## Ho₂Al₁₂MoIr₂ in P6₃/mmc
ML-r²SCAN results
resistivity times mean free path along best axis: 26.8 ×10⁻¹⁶ Ω m²

## Sm₃HfAl₂ in Pnma
ML-r²SCAN results
resistivity times mean free path along best axis: 27.0 ×10⁻¹⁶ Ω m²

## Mg₃Rh₂Mn in Pmmm
ML-r²SCAN results
resistivity times mean free path along best axis: 15.3 ×10⁻¹⁶ Ω m²

## Sr₃Y₃ScS₈ in I-4m2
ML-r²SCAN results
resistivity times mean free path along best axis: 27.7 ×10⁻¹⁶ Ω m²

## CaZrMnGaPd₂Pt₆ in Amm2
ML-r²SCAN results
resistivity times mean free path along best axis: 15.7 ×10⁻¹⁶ Ω m²

## Ba₈Cr₂O in C2/m
ML-r²SCAN+rVV10 results
resistivity times mean free path along best axis: 55.3 ×10⁻¹⁶ Ω m²

## LaIr3Si7 in R-3c
ML-r²SCAN results
resistivity times mean free path along best axis: 161 ×10⁻¹⁶ Ω m²

## BaLa6Mg5Cd2Pd2 in Ima2
ML-r²SCAN results
resistivity times mean free path along best axis: 20.5 ×10⁻¹⁶ Ω m²

## Zr₈Ga₃SnAu₁₂ in P4/mmm
ML-r²SCAN results
resistivity times mean free path along best axis: 13.1 ×10⁻¹⁶ Ω m²

## CaCo₂GeSi in I4mm
ML-r²SCAN results
resistivity times mean free path along best axis: 12.5 ×10⁻¹⁶ Ω m²

## CoNi₅Pt₆ in Cmmm
ML-r²SCAN results
resistivity times mean free path along best axis: 7.2 ×10⁻¹⁶ Ω m²

## Ca₂RhCu₃P₄ in P-4m2
ML-r²SCAN results
resistivity times mean free path along best axis: 12.9 ×10⁻¹⁶ Ω m²